Estimated by a model fitted to DFT

- Fm-3m TbTe(100) on Im-3m Na(110): ML-estimated r²SCAN+rVV10 work of separation W_sep 0.52 J/m²
- Ni3Sn4(100) on LaPt2(100): ML-estimated r²SCAN+rVV10 work of separation W_sep 2.65 J/m²
- Fd-3m Si(111) on Ibam SiSe2(100): ML-estimated r²SCAN+rVV10 work of separation W_sep 0.45 J/m²
- rhombohedral CuAlO2(01-12) on Cu2ZnSiS4(010): ML-estimated r²SCAN+rVV10 work of separation W_sep 0.66 J/m²
- TmMg(110) on GdAlO3(100): ML-estimated r²SCAN+rVV10 (remark: this method failed a lab check: work of separation) work of separation W_sep 2.08 J/m²
- P4/mmm NbIr(101) on F-43m CdSe(111)A: ML-estimated r²SCAN+rVV10 (remark: this method failed a lab check: work of separation) work of separation W_sep 1.82 J/m²
- I41/a HfGeO4(001) on Fd-3m C(111): ML-estimated r²SCAN+rVV10 work of separation W_sep 3.13 J/m²
- F-43m TiPtSn(110) on Pna21 LiB3O5(100): ML-estimated r²SCAN+rVV10 work of separation W_sep 1.04 J/m²